Hf2CrAl3 (space group R-3m) / ML-r²SCAN / plasma frequency: 2.42 eV
Ti₄MoNi₃ (space group Cmcm) / ML-r²SCAN / plasma frequency: 2.95 eV
Sn₂Ru₅ZnP₂ (space group R3m) / ML-r²SCAN / plasma frequency: 3.02 eV
HfZn₃Co₇NiRh₂₇ (space group R3̄m) / ML-r²SCAN / plasma frequency: 3.65 eV
La₅Ru₆Sb (space group Immm) / ML-r²SCAN / plasma frequency: 3.00 eV
BaAu₄Sb (space group F4̄3m) / ML-r²SCAN / plasma frequency: 3.39 eV
Bi₃Te₂Se (space group P3̄m1) / ML-r²SCAN / plasma frequency: 0.34 eV
Zr₂Mn₈V₄Co₅Ge₂B₃ (space group Cm) / ML-r²SCAN / plasma frequency: 1.42 eV
Sc₃Ca₂ (space group R3̄) / ML-r²SCAN / plasma frequency: 1.52 eV
CaFeSn₃ (space group I4mm) / ML-r²SCAN / plasma frequency: 3.12 eV
VCrNiPt (space group I4̄m2) / ML-r²SCAN / plasma frequency: 3.90 eV
Ba4YMg3Ga8Pd4 (space group F-43m) / ML-r²SCAN / plasma frequency: 2.53 eV
CrPt₂C₁₈ (space group I4̄2m) / ML-r²SCAN / plasma energy in r2SCAN: 2.18 eV
Cu₂Ir₈Pd (space group Pm) / ML-r²SCAN / plasma frequency: 4.02 eV
Fe₆OMg₂ (space group P2₁/c) / ML-r²SCAN / plasma frequency: 3.05 eV
La3RuAl3Si2 (space group P-62m) / ML-r²SCAN / plasma frequency: 2.17 eV
Zr₄NbIn₃ (space group I4/mcm) / ML-r²SCAN / plasma frequency: 2.02 eV
Ti₃PtGe (space group Cmcm) / ML-r²SCAN / plasma frequency: 2.81 eV
Ca₃C₂ (space group P3̄m1) / ML-r2SCAN+rVV10 / plasma frequency: 2.84 eV
Zn₂NbS₃ (space group P2₁/m) / ML-r2SCAN+rVV10 / plasma frequency: 1.53 eV
Sc₃Ni₂Si₄ (space group C2/m) / ML-r²SCAN / plasma frequency: 3.07 eV
CaCo4Ag (space group F-43m) / ML-r²SCAN / plasma frequency: 4.58 eV
Mg₃Ag₄Zn₂In₂ (space group P3̄m1) / ML-r²SCAN / plasma frequency: 6.62 eV
Mn₃Fe₂Si₃ (space group P6₃/mcm) / ML-r²SCAN / plasma frequency: 2.67 eV
ZnPtTaO₆ (space group P1̄) / ML-r²SCAN / plasma frequency: 1.07 eV
Y₅Pt₄ (space group Pnma) / ML-r2SCAN, from the Fermi surface / mean plasma frequency: 2.12 eV
Mn₁₁Al₂₁Si₃C₁₄ (space group P6₃/mmc) / ML-r²SCAN / plasma frequency: 1.70 eV
Sr₂PtGa₄Si₃ (space group P4̄m2) / ML-r²SCAN / plasma frequency: 4.17 eV
Mn₅Co₆P (space group R3m) / ML-r²SCAN / plasma frequency: 2.28 eV
TaPt₅Si (space group P4/mmm) / ML-r²SCAN / plasma frequency: 3.30 eV
PdSi3P3 (space group P21) / ML-r²SCAN / plasma frequency: 2.24 eV
Hf₂VAlSn (space group P4/mmm) / ML-r²SCAN / plasma frequency: 1.78 eV